Machine-learning estimates, not calculations

crystal	method	remark	ideal work of separation [J m⁻²]
WSi2(101) on a Ge2As2Te5(0001) substrate	estimated r2SCAN+rVV10	this method failed a lab check: work of separation	0.9
P63/mmc Ti2GaC(0001) on Pm-3m Pd3Sn(111)	estimated r2SCAN+rVV10	-	4.25
FePt(101) on a ScB2(0001) substrate	estimated r2SCAN+rVV10	-	4.5
YSi(111) on a NbIr3(100) substrate	estimated r2SCAN+rVV10	-	4.72
P-421c Pd4Se(001) on R-3m CdCN2(01-12)	estimated r2SCAN+rVV10	this method failed a lab check: work of separation	1.29
P6/mmm YbSi2(10-11) on P63/mmc Pr(0001)	estimated r2SCAN+rVV10	-	2.06
Pb2O3(10-1) on an AlInAs2(100) [zincblende (110)] substrate	estimated r2SCAN+rVV10	-	2.18
Ag2BaSnS4(001) on a wurtzite CuI(10-10) substrate	estimated r2SCAN+rVV10	-	0.34